Surrogate-model predictions

| formula | symmetry | case | method | remark | result |
|---|---|---|---|---|---|
| monoclinic hafnium oxide | P2_1/c, No. 14 | complex formed by a silver-for-hafnium substitution and a rhenium-for-hafnium substitution | ML-predicted HSE06 | - | E_b (Fermi level at the host's own trapped hole's level, energy cost of separating the pair) -0.33 eV |
| zinc blende gallium arsenide | F-43m, No. 216 | complex formed by an aluminum-for-gallium substitution and a tin-for-gallium substitution | surrogate HSE06 | - | E_b (Al_Ga^{0} + Sn_Ga^{+} ⇌ (Al_Ga-Sn_Ga)^{+}, energy cost of separating the pair) -0.01 eV |
| SiC | F-43m | S migration by the vacancy mechanism, 3C, on C's site, paired with a vacancy of C, charge +2 | surrogate r²SCAN | - | migration barrier 4.6 eV |
| anatase titanium dioxide | I4_1/amd, No. 141 | complex formed by a molybdenum-for-titanium substitution and a selenium-for-oxygen substitution | ML-HSE06 | - | E_b (Fermi level in the middle of the gap, energy cost of separating the pair) -0.02 eV |
| bixbyite In2O3 | Ia-3 | Si on O's site next to interstitial H | ML-estimated HSE06 | - | E_b (neutral pair from neutral constituents, energy cost of separating the pair) 1.2 eV |
| hafnon (hafnium silicate) | - | complex formed by a tin-for-hafnium substitution and a zinc-for-silicon substitution | ML-estimated HSE06 | shallow levels aren't counted | (-/2-) defect level above the top of the valence band 1.69 eV |
| AlAs | F-43m | F migration by the vacancy mechanism, zinc-blende, on As's site, paired with a vacancy of As, charge +3 | ML-estimated r²SCAN | - | migration barrier 2.34 eV |
| MgO | Fm-3m | Cl on O's site next to Ga on Mg's site | ML-HSE06 | - | E_b (Cl_O^{+} + Ga_Mg^{+} ⇌ (Cl_O-Ga_Mg)^{2+}, energy cost of separating the pair) -0.33 eV |
| silicon | Fd-3m, No. 227 | Be_i migration, diamond-cubic, charge state 0 | ML-predicted r²SCAN | - | migration barrier 0.62 eV |
| zinc blende ZnS | F-43m, No. 216 | complex formed by a silver-for-zinc substitution and a magnesium-for-zinc substitution | ML-predicted HSE06 | - | E_b (Ag_Zn^{0} + Mg_Zn^{0} ⇌ (Ag_Zn-Mg_Zn)^{0}, energy cost of separating the pair) 0.1 eV |
| 2H-MoS2 | P63/mmc | I on S's site next to Re on Mo's site | ML-HSE06 | - | E_b (neutral pair from neutral constituents, energy cost of separating the pair) 0.1 eV |
| IGZO | P2/m, No. 10 | complex formed by an arsenic-for-oxygen substitution and a tin-for-gallium substitution, atomically ordered alloy | ML-HSE06 | shallow levels aren't counted | (2+/+) defect level above the top of the valence band 1.3 eV |
| β-gallium oxide | C2/m, No. 12 | complex formed by a bromine-for-oxygen substitution and interstitial gallium | ML-predicted HSE06 | - | E_b (Br_O^{+} + Ga_i^{3+} ⇌ (Br_O-Ga_i)^{4+}, energy cost of separating the pair) -0.96 eV |
| wurtzite GaN | P63mc | As on Ga's site next to interstitial Be | ML-predicted HSE06 | - | E_b (As_Ga^{0} + Be_i^{2+} + 2 e⁻ ⇌ (As_Ga-Be_i)^{0}, energy cost of separating the pair) 1.45 eV |
| monoclinic zirconia | - | complex formed by an yttrium-for-zirconium substitution and a lithium interstitial | ML-HSE06 | - | E_b (Y_Zr^{-} + Li_i^{+} ⇌ (Y_Zr-Li_i)^{0}, energy cost of separating the pair) 0.29 eV |
| HfZrO4 | Pc | Ca on Zr's site next to Ga on Hf's site, an ordered alloy | ML-predicted HSE06 | shallow levels aren't counted | (+/0) defect level below the bottom of the conduction band 4.85 eV |
| ZrSiO4 | I41/amd | P on Si's site next to interstitial C | surrogate HSE06 | shallow levels aren't counted | (3+/2+) defect level above the top of the valence band 2.52 eV |
| wurtzite zinc oxide | P6_3mc, No. 186 | complex formed by a potassium-for-zinc substitution and a lithium-for-zinc substitution | ML-estimated HSE06 | - | E_b (neutral pair from neutral constituents, energy cost of separating the pair) 1.28 eV |
| 2H-aluminum nitride | - | complex formed by a carbon interstitial and a hydrogen interstitial | estimated HSE06 | shallow levels aren't counted | (+/0) defect level above the top of the valence band 2.69 eV |
| cubic diamond (carbon) | - | complex formed by a substitutional boron impurity and a nitrogen interstitial | ML-HSE06 | - | E_b (neutral pair from neutral constituents, energy cost of separating the pair) 3.34 eV |
| c-boron nitride | - | complex formed by a titanium-for-boron substitution and a titanium-for-boron substitution | estimated HSE06 | - | E_b (neutral pair from neutral constituents, energy cost of separating the pair) 1.15 eV |
| alpha-alumina | - | complex formed by a nickel-for-aluminum substitution and a copper interstitial | surrogate HSE06 | shallow levels aren't counted | (3+/2+) defect level above the top of the valence band 0.14 eV |
| hexagonal La2O3 | P-3m1 | Sc on La's site next to interstitial O | ML-predicted HSE06 | - | E_b (neutral pair from neutral constituents, energy cost of separating the pair) 0.27 eV |
| zinc selenide | F-43m, No. 216 | Hf_i migration, zinc-blende, charge state +2 | ML-predicted r²SCAN | - | migration barrier 1.35 eV |
| gallium antimonide | F-43m, No. 216 | Re_i migration, zinc-blende, charge state +1 | surrogate r²SCAN | - | migration barrier 0.88 eV |
| zinc-blende InP | F-43m | Be on In's site next to Ge on In's site | ML-estimated HSE06 | - | E_b (Be_In^{-} + Ge_In^{+} ⇌ (Be_In-Ge_In)^{0}, energy cost of separating the pair) 0.23 eV |
| disilicon dinitride oxide | Cmc2_1, No. 36 | complex formed by a fluorine-for-oxygen substitution and a potassium-for-silicon substitution | estimated HSE06 | - | E_b (F_O^{+} + K_Si^{0} ⇌ (F_O-K_Si)^{+}, energy cost of separating the pair) 2.24 eV |
| β-silicon nitride | - | complex formed by an oxygen-for-nitrogen substitution and a zirconium-for-silicon substitution | ML-HSE06 | shallow levels aren't counted | (+/-) defect level above the top of the valence band 3.73 eV |
| diamond-cubic germanium | - | complex formed by a substitutional arsenic impurity and a lithium interstitial | ML-HSE06 | - | E_b (Fermi level at the conduction band minimum, energy cost of separating the pair) 0.05 eV |
| α-quartz silica | P3_221, No. 154 | complex formed by a carbon interstitial and a sodium interstitial | estimated HSE06 | - | E_b (C_i^{-} + Na_i^{+} ⇌ (C_i-Na_i)^{0}, energy cost of separating the pair) 1.98 eV |
| yttrium oxide | Ia-3, No. 206 | Pd_i migration, bixbyite, charge state +1 | ML-estimated r²SCAN | - | migration barrier 0.83 eV |